ML estimates (not first-principles results)

(110) CaNiPd surface in Imma by ML-r²SCAN -> vacuum work function 3.18 eV
Lu7MgW4O24 in P1, evaluated at temperature T = 300 K by ML-r2SCAN+U -> lattice thermal conductivity κl in the absence of isotopic disorder 3.4 W/m·K
In0.9375Al0.0625As0.1875P0.8125–Mg0.5Hg0.5Se heterointerface, (001) orientation, at the in-plane lattice constant of InP by ML-HSE06 + SOC (remark: this method failed a lab check) -> ΔEc (Hg0.5Mg0.5Se relative to In0.9375Al0.0625As0.1875P0.8125) -0.36 eV
LaZn5(0001) [P6/mmm] on top of YScO3(100) [Pnma] by ML-r2SCAN+rVV10 (remark: this method failed a lab check) -> work of separation (WoS) 1.36 J m-2
R3m BaTiO3(11-20) on I4/mcm CuAl2(110), fit 4 by ML-r2SCAN+rVV10 (remark: this method failed a lab check) -> work of separation (WoS) 1.67 J m-2
amorphous 23.5Y2O3–23.5Al2O3–21Ta2O5–31.9SiO2 (mol%) by ML-HSE06 (remark: a learned potential made the glass) -> estimated electronic gap counting tail states 5.19 eV
Mg6TiO8 in Fm-3m, Al(Mg) by ML-r2SCAN with HSE06 band edges (remark: further charges may be stable) -> (+/0) thermodynamic transition level above the valence band edge 4.64 eV
In(101) deposited on LaInO3(001) (orthorhombic perovskite type) by ML-r2SCAN+rVV10 with HSE06 band edges -> φBn 1.37 eV
KTaO3/SrSn0.75Ti0.25O3 on YIn0.75Lu0.25O3(001) by an ML model of a dielectric-dependent hybrid + SOC (remark: this method failed a lab check) -> ΔEv (KTaO3 relative to SrSn0.75Ti0.25O3) 0.27 eV
Ta5Ge3 in I4/mcm by ML-r²SCAN -> modulus of rigidity (G) 113 GPa
LaSc2TlN4 in Cmcm by ML-r2SCAN+rVV10 -> E_form -1.26 eV per atom
Sc2MnGa6S13 in F-43m by ML-r2SCAN, quasi-harmonic to first order -> direction-averaged linear expansion coefficient αL(300 K) computed with the r2SCAN functional 8.5 ppm/°C
amorphous Ti63Y30Co7 oxynitride with 14% N by ML-r2SCAN with HSE06's shift (remark: a learned potential made the glass; this method failed a lab check) -> estimated Tauc-plot optical bandgap 3.63 eV
Th2Ni3BiTeSe15 in P-6m2 by ML-r2SCAN+rVV10 -> ωp 1.63 eV
Au(001) deposited on Ti2N(101) (anti-rutile type) by ML-r2SCAN+rVV10 (remark: this method failed a lab check) -> interfacial cleavage energy 3.22 J m-2
TiGa3(001) [I4/mmm] on BeS(100) [F-43m], coincidence cell 2 by ML-r2SCAN+rVV10 with HSE06 band edges (remark: this method failed a lab check) -> φBn 1.82 eV
GaAs0.6875Sb0.3125/In0.375Al0.625As0.125P0.875 on GaAs(110) by ML-HSE06 + SOC (remark: this method failed a lab check) -> ΔEv (GaAs0.6875Sb0.3125 relative to In0.375Al0.625As0.125P0.875) 1.22 eV
Pt6AuSn in P4/mmm by ML-r²SCAN -> estimated band gap 0.00 eV
MnFe3F10 in P2/c by ML-HSE06 -> optical permittivity ε_opt 2.65
NiAl(110) deposited on Al2O3(01−12) (corundum structure) by ML-r2SCAN+rVV10 with HSE06 band edges -> φBn 3.91 eV
AuAl2(111) contact to 1L arsenene by ML-r2SCAN+rVV10 with HSE06 band edges (remark: this method failed a lab check) -> φBn 0.64 eV
Ce2ZrO6 in C2/c, at 300 K by ML-r²SCAN -> lattice thermal conductivity κl in the absence of isotopic disorder 4.4 W/m·K
AsGaS3 in Ama2 by ML-r2SCAN+rVV10 (remark: without LO-TO splitting) -> maximum zone-center phonon frequency (no LO-TO splitting) 415 cm^-1
(31-2) Hf3Nb2C4 surface in C2/m by ML-RPBE -> E_ads of CO (RPBE) -2.64 eV